Output of a DFT surrogate for materials that may not exist.

## TiRe on H-terminated diamond(111)
ML-DFT (r2SCAN) results
specific interface energy γi: 1.3 J m⁻²